Estimates, from a fitted model

# ML-estimated thermal conductivity [W m⁻¹ K⁻¹]; ML-estimated tensile modulus [GPa]
MgSi0.04Ge5.96P4, 3.65, 96
Al5Ga4Sb9, 16.5, 77
BiGd3O7, 1.55, 176
PbPdZr, 5.5, 132
Zn0.84Be0.04Mg0.1176Hg0.0024Se, 3.24, 72
Sr2Mn0.96Zn0.04Cu1.5Se2O2, 1.72, 90
GeMoTe3, 1.94, 52
ZnMn2CaSiSb4, 1.70, 58
BiKTe2, 0.78, 39.7
Na0.2Li0.8Br, 1.14, 35.6
Bi12Ni4Ce, 6.9, 60
Sn1.45Cr0.55CuS4, 1.08, 77
H4O6SSr, 1.04, 38.8
Zn0.96Cd0.04F2, 5.2, 96
Ag3In5MgTe10, 0.93, 37.0
RuGe0.25Si0.75, 6.7, 255
MnAsS3, 2.80, 47.8
Pd4Eu5, 3.17, 48.9
SrFPbBiSe3, 0.67, 57
KFeSb2S7, 1.31, 31.4
Li1.85Ag0.15TiO3, 2.30, 174
LiKF5 (space group No. 14), 1.43, 23.4
MgSe2O7, 3.72, 66
Zr0.95Ti0.05CoSb, 13.7, 200